Estimates, from a fitted model

# ML-estimated unit-cell parameter a [Å]; ML-estimated incompressibility [GPa]
LaZn3 (Pm-3m): 5.414, 63
V0.14Nb1.86SRb (P63/mmc): 5.742, 55
ScCd2Ir4 (I4/mmm): 7.53, 190
NiAg2SnSe4 (I-42m): 6.129, 46
In2CsAgO4 (I-42d): 7.76, 74
Nd2Pd1.97Mg1.03 (P4/mbm): 7.77, 66
Cs2Ti2Te9 (R3): 10.48, 18
Na2RbPdF5 (P4/mbm): 7.37, 38
Nb0.89Ti0.11FeSb (F-43m): 6.160, 150
Lu3TlP (Pm-3m): 4.935, 80
Lu2Be2TiO7 (P-421m): 7.89, 160
TlTaTeO6 (Fd-3m): 9.18, 110
NdCdCo (P-62m): 7.42, 66
RbCdI3 (P63/mmc): 8.49, 14
RbCd(ClO2)3 (R3): 7.84, 23
Li2AgRh (Fm-3m): 5.091, 79